Estimates, from a fitted model

For each compound: ML-estimated shear sound velocity [mm/μs]; ML-estimated incompressibility [GPa]
Rb0.95Cr0.05B5.67: 5.9, 128
Im-3 Pd4As10.77Ge1.23: 2.44, 111
Na6SnS4: 2.39, 28.1
KGaTe2: 1.57, 19.9
Ti0.97Hf0.03: 3.03, 105
GaN0.25As0.75: 3.11, 90
TiIn6Fe9Si10: 3.32, 128
Ag2Se0.98S0.02: 1.23, 67
Hg22Zr: 0.87, 39.7
Ni0.7Si0.3: 3.09, 195
ErBrO: 1.99, 44.9
Ti2AlC0.47N0.53: 5.4, 156
Co2GeC: 3.23, 194
CsCdSbS3: 1.58, 19.8
Zr2Ni2BSb: 3.24, 156
HfIrSb: 2.36, 170